Neural-network predictions for possibly hypothetical materials (not calculations):

ML-r2SCAN run on Cu2Fe2O5 in Pmm2 finished: formation energy = -1.2 eV/atom
ML-r2SCAN run on TaO(PO4) in Pna21 finished: formation energy = -2.8 eV/atom